Estimates, from a fitted model

Columns: ML-estimated elastic constant C12 [GPa]; ML-estimated highest zone-center phonon frequency [meV]; ML-estimated thermal conductivity [W/(m K)]
V0.6Co0.4Ge2, 59 37.4 6.3
Mo5P3, 170 58.5 14
CsNd4Br13, 15 23.3 0.41
Se3Sb7, 29 23.2 1.1
Zr0.95Sc0.05, 67 23.3 16
V0.7Cr0.3, 140 40.2 40
Ho2Pd2Al, 70 32.3 15
CeC, 51 81.2 11
Zn0.74Fe0.18Mg0.08Al0.8Ga1.2O4, 150 95.6 5.9
Ti3Sn, 80 35.1 9
TiB0.591S1.379 (P6/mmm, no. 191), 67 76.9 10
Rb2SeBr6, 12 27.6 0.56